Within ML-r²SCAN+rVV10, 1L-SnSe2 contacted by TiSe2 is found to have an energy per unit area to separate the interface into unrelaxed slabs of 0.24 J/m2.
Within ML-r²SCAN+rVV10, the Pm-3n Nb3Au (110)/Pbcn CaNb2O6 (010) interface (remark: this method failed a lab check) is found to have a separation work of 2.46 J/m2.
Within ML-r²SCAN, Ga and As on each other's sites in Sr4GaAsO8 (Pbcn) (charge: 0) is found to have a ΔE for site exchange of a nearby atom pair of 0.80 eV.
Ba4NaAuI2O12 (P2/c) (at 300 K) was studied in ML-r²SCAN, where its kL (no isotope scattering) equals 1.20 W m-1 K-1.
The (011) surface plane of Hf1 Mo1 Zr1 (Imma) was studied in ML-r²SCAN, where its WF equals 3.20 eV.
Within ML-r²SCAN+rVV10, a neutral Br vacancy in Br2 Mn2 S1 (I-4m2) (μ_Br at the Br-rich limit) is found to have a formation enthalpy of 3.74 eV.
Within ML-r²SCAN+rVV10, the R-3m RbYS2 (0001)/P6_3/mmc InSe (0001) interface (remark: this method failed a lab check) is found to have a separation work of 0.21 J/m2.
Within ML-r²SCAN+rVV10, the La2SiO5 (−101) (X1 oxyorthosilicate structure)–AgMg (110) interface (remark: this method failed a lab check) is found to have an ideal work of separation (W_sep) of 0.95 J/m2.
Within ML-r²SCAN+U, N5 Nb5 O15 Pd2 Ti3 (I4/mmm) is found to have a modulus of elasticity in shear of 88 GPa.
The (110) surface plane of Co1 Hf1 O6 Sc2 (Ibca) (from the bulk band edges) was studied in ML-HSE, where its E_vac − E_VBM equals 6.06 eV.
Within ML-r²SCAN, C1 Mg2 Sr6 (C2/m) is found to have an unscreened plasma frequency of 2.30 eV.
Ta2Nb5 (Pmma) was studied in ML-r²SCAN+rVV10, where its modulus of elasticity in shear equals 37.9 GPa.
Within ML-r²SCAN+rVV10 with HSE06 band edges, the ZrO2 (001) (baddeleyite structure)–Cu (001) interface is found to have an n-SBH of 1.20 eV.
Within ML-r²SCAN, the (21-34) surface plane of Mo2 S8 Sr1 (R-3) is found to have a surface formation energy of 0.21 J/m2.
La4Ho2Sc3Si5Mo3 (Pmm2) was studied in ML-r²SCAN, where its modulus of elasticity in shear equals 42.4 GPa.
Within ML-HSE06 with spin–orbit coupling, the GaAsSb (31.25% Sb)/Hg0.3125Zn0.6875Se0.125Te0.875 heterojunction, (110) orientation, at the in-plane lattice constant of InAs (remark: this method failed a lab check) is found to have a conduction-band edge of Hg0.3125Zn0.6875Se0.125Te0.875 above that of GaAs0.6875Sb0.3125 of 0.69 eV.